ML estimates for real and hypothetical materials.

With ML-r²SCAN+D4, we obtain for Mg2AgSb8Pd3S12 (Pm) a total magnetic moment per atom of 0.00 μB per atom.
Calculations on Mg2Sc7Zr21N33 (Cm) with ML-DFT (r2SCAN) yield a total magnetic moment per atom of 0.00 μB per atom.
With ML-DFT (r2SCAN), we obtain for Y3FeAl3Si2 (P-62m) a total magnetic moment per atom of 0.00 μB per atom.
With ML-DFT (PBEsol), we obtain for RbAg2Se2 (P4/mmm) a total magnetic moment per atom of 0.00 μB per atom.
With ML-DFT (r2SCAN), we obtain for CsNpPuO6 (Imma) a total magnetic moment per atom of 0.27 μB per atom.
Calculations on Rb4NpBi2SbTe8 (P2/m) with ML-hybrid DFT (HSE06) yield a total magnetic moment per atom of 0.00 μB per atom.
Calculations on Sc2TiO5 (P2_1/c) with ML-DFT (r2SCAN) yield a total magnetic moment per atom of 0.00 μB per atom.
Calculations on HgMn15 (P-6m2) with ML-r²SCAN+rVV10 yield a total magnetic moment per atom of 0.01 μB per atom.
Calculations on HfRh3B2 (I4/mmm) with ML-DFT (r2SCAN) yield a total magnetic moment per atom of 0.00 μB per atom.
With ML-DFT (r2SCAN), we obtain for Na2ZnGeS4 (I-4) a total magnetic moment per atom of 0.00 μB per atom.
With ML-r²SCAN+rVV10, we obtain for CrMoO6 (P21) a total magnetic moment per atom of 0.00 μB per atom.
Calculations on H19C31N5Cl6O3 (P-1) with ML-r²SCAN+rVV10 yield a total magnetic moment per atom of 0.00 μB per atom.